ML estimates for possibly hypothetical materials.

ML-HSE06+SOC predicts that a Si0.09375Ge0.90625/Sn0.15625Ge0.84375 heterostructure (substrate: Ge0.9Sn0.1(001)) (remark: this method failed a lab check) has a hole barrier from the first layer into the second layer of -0.07 eV.